## LaAu2AlSi (P4/nmm)
ML-r²SCAN results
interband ε2 (0.75 eV): 29.6

## PdAu6Al2 (Amm2)
ML-r²SCAN results
interband ε2 (0.75 eV): 59

## PdAlTe (C2/m)
ML-r²SCAN+rVV10 results
interband ε2 (0.75 eV): 8.1

## La3Ru3Zn8 (Immm)
ML-r²SCAN results
interband ε2 (0.75 eV): 61

## MgIn4B4 (P-6)
ML-r²SCAN results
interband ε2 (0.75 eV): 61

## HfAlV10Co5Ni (P-1)
ML-r²SCAN results
interband ε2 (0.75 eV): 65

## TiCoNiGe (F-43m)
ML-r²SCAN results
interband ε2 (0.75 eV): 39.1

## Ca3CoGa3Ge2 (Amm2)
ML-r²SCAN results
interband ε2 (0.75 eV): 18.0

## Y2MgRh4As3 (P-4m2)
ML-r²SCAN results
interband ε2 (0.75 eV): 35.4

## Fe3Sc3Si2 (R3m)
ML-r²SCAN results
interband ε2 (0.75 eV): 36.4

## ZrSc2Co (I-4m2)
ML-r²SCAN results
interband ε2 (0.75 eV): 41.0

## Mn3Co3Si2Ge2 (Immm)
ML-r²SCAN results
interband ε2 (0.75 eV): 31.0